Q: What does ML-r2SCAN+rVV10 shifted to the HSE06 gap give for K12LaB3N6Cl6 (space group P63/mmc)?
A: The real part of the complex refractive index at 589 nm is 1.7.

Task: estimate the ML-r2SCAN+rVV10 shifted to the HSE06 gap result for Rb2PdCl3F (space group Amm2).
Answer: real part of the complex refractive index at 589 nm 1.7

Q: What does ML-r2SCAN shifted to the HSE06 gap give for V2Ga4NiAs4S7 (space group I-4m2)?
A: The real part of the complex refractive index at 589 nm is 3.4.

Task: estimate the ML-r2SCAN+rVV10 shifted to the HSE06 gap result for ordered Cs2Te0.8S0.2 (space group I4/m).
Answer: real part of the complex refractive index at 589 nm 2.1

Task: estimate the ML-r2SCAN shifted to the HSE06 gap result for CaAg2PdF6 (space group C2/m).
Answer: real part of the complex refractive index at 589 nm 1.8

Q: What does ML-r2SCAN shifted to the HSE06 gap give for Ba2Ge3O10 (space group P-1)?
A: The real part of the complex refractive index at 589 nm is 1.7.

Q: What does ML-r2SCAN+rVV10 shifted to the HSE06 gap give for CsNa2P (space group Pmmn)?
A: The real part of the complex refractive index at 589 nm is 3.0.

Task: estimate the ML-r2SCAN+U+rVV10 shifted to the HSE06 gap result for Rb2PuIBr5 (space group I4mm).
Answer: real part of the complex refractive index at 589 nm 2.1